Q: What does ML-r²SCAN+rVV10 give for Hf(0001) in contact with B-terminated ScB<sub>2</sub>(0001) (remark: this method failed a lab check)?
A: The contact angle is 0 degrees.

Q: What does ML-r²SCAN+rVV10 give for Mg(0001) in contact with tungsten carbide-structured TaN(10−10) (remark: this method failed a lab check)?
A: The contact angle is 0 degrees.

Task: estimate the ML-r²SCAN+rVV10 result for Ni(111) on Si2N2O(010) (sinoite structure) (remark: this method failed a lab check).
Answer: contact angle 92 degrees

Task: estimate the ML-r²SCAN+rVV10 result for K(110) in contact with Li<sub>3</sub>PO<sub>4</sub>(010) (remark: this method failed a lab check).
Answer: contact angle 45 degrees

Task: estimate the ML-r²SCAN+rVV10 result for Rh(001) in contact with rock salt-structured TaN(110) (remark: this method failed a lab check).
Answer: contact angle 53 degrees

Q: What does ML-r²SCAN+rVV10 give for Ag(111) in contact with NiSi(111) (remark: this method failed a lab check)?
A: The contact angle is 37 degrees.

Task: estimate the ML-r²SCAN+rVV10 result for Ba(110) in contact with V-terminated SrVO<sub>3</sub>(001) (remark: this method failed a lab check).
Answer: contact angle 0 degrees

Task: estimate the ML-r²SCAN+rVV10 result for Ga(010) in contact with LiTaO<sub>3</sub>(11−20) (remark: this method failed a lab check).
Answer: contact angle 107 degrees

Q: What does ML-r²SCAN+rVV10 give for Mg(0001) on SiC(11−20) (4H structure) (remark: this method failed a lab check)?
A: The contact angle is 0 degrees.

Task: estimate the ML-r²SCAN+rVV10 result for Cu(001) in contact with PbO(001) (remark: this method failed a lab check).
Answer: contact angle 128 degrees

Q: What does ML-r²SCAN+rVV10 give for Ag(001) in contact with Nb<sub>2</sub>O<sub>5</sub>(111) (remark: this method failed a lab check)?
A: The contact angle is 118 degrees.

Q: What does ML-r²SCAN+rVV10 give for Cu(111) in contact with Si<sub>2</sub>N<sub>2</sub>O(010) (remark: this method failed a lab check)?
A: The contact angle is 93 degrees.

Task: estimate the ML-r²SCAN+rVV10 result for Au(111) in contact with ScN(001) (remark: this method failed a lab check).
Answer: contact angle 88 degrees

Task: estimate the ML-r²SCAN+rVV10 result for Ag(111) on TaSi2(10−11) (C40 structure) (remark: this method failed a lab check).
Answer: contact angle 32 degrees

Q: What does ML-r²SCAN+rVV10 give for Pt(111) in contact with Ta<sub>2</sub>C(0001) (remark: this method failed a lab check)?
A: The contact angle is 0 degrees.

Task: estimate the ML-r²SCAN+rVV10 result for Pt(111) on Ga-ended Ti2GaC(0001) (211 MAX structure) (remark: this method failed a lab check).
Answer: contact angle 3 degrees

Q: What does ML-r²SCAN+rVV10 give for Cu(111) in contact with BeO(10−10) (remark: this method failed a lab check)?
A: The contact angle is 130 degrees.

Q: What does ML-r²SCAN+rVV10 give for Tl(0001) on Li3PO4(110) (lithiophosphate structure) (remark: this method failed a lab check)?
A: The contact angle is 111 degrees.

Task: estimate the ML-r²SCAN+rVV10 result for Ir(001) in contact with YF<sub>3</sub>(111) (remark: this method failed a lab check).
Answer: contact angle 144 degrees

Task: estimate the ML-r²SCAN+rVV10 result for W(110) in contact with YVO<sub>4</sub>(110) (remark: this method failed a lab check).
Answer: contact angle 126 degrees

Task: estimate the ML-r²SCAN+rVV10 result for AgMg(110) in contact with SnO<sub>2</sub>(100) (remark: this method failed a lab check).
Answer: contact angle 33 degrees

Task: estimate the ML-r²SCAN+rVV10 result for Rh(111) in contact with OsO<sub>2</sub>(110) (remark: this method failed a lab check).
Answer: contact angle 96 degrees

Q: What does ML-r²SCAN+rVV10 give for Mg(0001) on InTaO4(010) (wolframite structure) (remark: this method failed a lab check)?
A: The contact angle is 10 degrees.

Task: estimate the ML-r²SCAN+rVV10 result for CoAl(110) in contact with CeO<sub>2</sub>(111) (remark: this method failed a lab check).
Answer: contact angle 111 degrees